A fitted model's guesses for known or invented materials.

crystal  space group  case  method  remark  result
Hf  P63/mmc  dilute V solute  ML-DFT (r2SCAN)  -  solution energy E<sub>sol</sub> (elemental solute reference) 0.61 eV
amorphous B1O1.09N0.27 on InGaAs2  -  -  ML-r2SCAN with hybrid band edges  a learned potential made the glass; this method failed a lab check  conduction band offset (CBO, the insulator minus the semiconductor) 4.83 eV
NbVInN  P6<sub>3</sub>mc  -  ML-DFT (PBEsol)  -  bulk modulus 175 GPa
a-Al<sub>2</sub>O<sub>3</sub> with a Re<sub>3</sub>Ir metal gate  -  -  ML-DFT (r2SCAN)  a learned potential made the glass  unrelaxed work of separation 1.96 J/m2